# A fitted model's guesses

Task: estimate the ML-r2SCAN+U result for Cr4H4ClO4F3 (space group P-1).
Answer: conduction-band effective mass 9.9 m₀

Task: estimate the ML-r2SCAN with HSE06 band edges result for a cadmium antisite on the potassium site in CdK₂H₄ (space group I4/mmm) (remark: further charges may be stable).
Answer: (0/−) charge transition level above the VBM 2.61 eV

Task: estimate the ML-r2SCAN+rVV10 result for NbN(001) covered by Sn(100) (remark: this method failed a lab check).
Answer: interface separation energy 1.25 J/m²

Q: What does ML-DFT-r2SCAN give for a (110) slab of MgPd₂Sc₂ (space group P4/mbm)?
A: The surface formation energy is 1.39 J/m².

Task: estimate the ML-DFT-r2SCAN result for CoTiNd₂O₆ (space group P2₁/c).
Answer: bulk modulus K 177 GPa

Task: estimate the ML-DFT-r2SCAN result for a dilute solid solution of aluminum in manganese metal (space group I4̄3m).
Answer: solution energy relative to the elemental solute -0.81 eV

Q: What does ML-DFT-r2SCAN give for a dilute solid solution of palladium in tungsten?
A: The solution energy relative to the elemental solute is 1.48 eV.

Q: What does ML-r2SCAN+rVV10 with HSE06 band edges give for Ba₂ZnSb₂(011) [Ibam]/CdTe(110) [F4̄3m]?
A: The valence band lineup (film measured from the substrate) is 0.94 eV.

Q: What does ML-DFT-r2SCAN give for a (111̄) slab of BeP₄ (space group P2₁/c)?
A: The surface formation energy is 0.73 J/m².

Q: What does ML-r2SCAN+rVV10 with HSE06 band edges give for KMgF₃(100) [Pm3̄m]/Ga₂Se₃(010) [Cc]?
A: The valence band lineup (film measured from the substrate) is -4.32 eV.

Task: estimate the ML-DFT-r2SCAN result for a (010) slab of Ta₃Mn₃TeWO₁₂ (space group C2/c).
Answer: surface formation energy 0.85 J/m²

Q: What does ML-DFT-r2SCAN give for the (100) surface of Ra2InTaO6 (space group P1)?
A: The ionization potential (IP) is 4.51 eV.

Q: What does ML-DFT-r2SCAN give for ReRu in contact with a-SiO₂ (remark: a learned potential made the glass; this method failed a lab check)?
A: The EWF is 4.30 eV.

Task: estimate the ML-DFT-r2SCAN result for a film of WGe₂ on c-BN(110).
Answer: interface energy E_int 3.97 J/m²

Task: estimate the ML-DFT-HSE06 result for a native nitrogen interstitial in Cu₂KC₃N₅ (space group P1̄) (remark: further charges may be stable).
Answer: (0/−) charge transition level above the VBM 1.60 eV

Task: estimate the ML-DFT-r2SCAN result for LaFe9CoSi5 (space group I4/mcm).
Answer: rigidity modulus 67 GPa

Q: What does ML-DFT-r2SCAN give for NaKSi₂Ge₂N₆ (space group Cmc2₁) (remark: without LO-TO splitting)?
A: The maximum zone-center phonon frequency (no LO-TO splitting) is 1046 cm⁻¹.

Q: What does ML-DFT-r2SCAN give for a dilute solid solution of zinc in palladium?
A: The solution energy relative to the elemental solute is -1.49 eV.

Q: What does ML-DFT-HSE06 give for interstitial Sc in Sc3GaN4 (space group P2/m) (remark: further charges may be stable)?
A: The (+/0) charge transition level above the VBM is 1.41 eV.

Task: estimate the ML-DFT-r2SCAN result for a neutral missing tin atom in CaPt₂Sn (space group P4/mmm) (Sn-rich regime).
Answer: formation enthalpy 1.31 eV

Task: estimate the ML-DFT-HSE06 result for a (001) slab of Ga₂SbP (space group P4̄m2) (from the bulk band edges).
Answer: ionization potential (IP) 4.74 eV

Task: estimate the ML-DFT-HSE06 result for a native oxygen interstitial in strontium tungstate (space group I4₁/a) (remark: further charges may be stable).
Answer: (0/−) charge transition level above the VBM 3.26 eV

Q: What does ML-r2SCAN+rVV10 give for PtSi(011) [Pnma] covered by ZrMo₂(110) [Fd3̄m] (remark: this method failed a lab check)?
A: The work of separation per unit area is 4.11 J/m².

Q: What does ML-DFT-r2SCAN give for hexagonal perovskite Nb₄Ba₅O₁₅?
A: The Tr(κL)/3 of the isotopically pure material at 300 K (BTE, r2SCAN functional) is 2.61 W m-1 K-1.

Task: estimate the ML-HSE06 with spin–orbit coupling result for an In₀.₆₂₅Al₀.₀₆₂₅Ga₀.₃₁₂₅As/In₀.₈₇₅Ga₀.₁₂₅As₀.₅P₀.₅ heterostructure on a (001) InP substrate (remark: this method failed a lab check).
Answer: valence band lineup (first layer measured from the second layer) 0.16 eV

Task: estimate the ML-HSE06 with spin–orbit coupling result for an InₓGa₁₋ₓN (x = 0.125)/In₀.₁₈₇₅Al₀.₃₇₅Ga₀.₄₃₇₅N heterostructure on a (0001) AlN substrate (remark: this method failed a lab check).
Answer: conduction band lineup (second layer measured from the first layer) 0.23 eV

Q: What does ML-r2SCAN+U give for Ra4NiO6 (space group R-3c) (at 300 K)?
A: The isotopically pure lattice thermal conductivity is 2.25 W m-1 K-1.

Task: estimate the ML-r2SCAN with HSE06 band edges result for a film of MoNi₄ on SiGe(110) (remark: this method failed a lab check).
Answer: Schottky barrier Φn 0.71 eV

Task: estimate the ML-DFT-r2SCAN result for In₆Ca₂RaO₁₂ (space group P6̄).
Answer: bulk modulus K 146 GPa

Q: What does ML-r2SCAN and r2SCAN+rVV10 give for Ge₈Te₈Se₇S (space group P2₁)?
A: The total (electronic + ionic) dielectric constant is 10.4.

Q: What does ML-r2SCAN+rVV10 give for La(111) on SiO2(100) (rutile structure) (remark: this method failed a lab check)?
A: The interface separation energy is 0.92 J/m².

Task: estimate the ML-DFT-r2SCAN result for V₃Pd in contact with a-Al₂O₃, with 4.5 O/nm² at the interface (remark: a learned potential made the glass; this method failed a lab check).
Answer: EWF 4.32 eV